Output of a DFT surrogate for materials that may not exist.

Compound; System; Method; Remark; Result
fcc Cu; isolated Sn solute atom; ML-DFT (r2SCAN); -; solution energy referenced to the solute's elemental chemical potential 0.53 eV
orthorhombic BaZnF4(010) on a chalcopyrite CuInTe2(110) substrate; -; ML-r2SCAN+rVV10; this method failed a lab check; work per unit area to separate the interface into two free surfaces 0.38 J m⁻²